Neural-network predictions (not simulated directly):

We ran ML-DFT-r2SCAN on Al2MoTi5 [Amm2] and found that its estimated energy gap is 0.00 eV. We ran ML-r2SCAN+D4 on Pt4Y3 [R-3] and found that its heat of formation is -1.27 eV atom⁻¹.